These calculated values have been blurred a little, so none is exact

approximate HSE06 hybrid DFT run on beta-gallia, Be-Ti pair (Be_{Ga}–Ti_{Ga}) (remark: the host may rearrange around Be_Ga–Ti_Ga(+2)) finished: binding energy (positive if bound) for (Be_{Ga}-Ti_{Ga})[2+] from Be_{Ga}[1+] + Ti_{Ga}[1+] = -0.34 eV
approximate HSE06 hybrid DFT run on low quartz (silicon dioxide), P-vacancy pair (P_{Si}–v_{Si}) finished: binding energy (positive if bound) for (P_{Si}-v_{Si})[0] from P_{Si}[1+] + v_{Si}[1-] = 2.68 eV